{"compound": "Mo2Ti2C3", "space_group": "No. 119", "method": "ML-DFT (r2SCAN)", "modulus of elasticity in shear [GPa]": 155}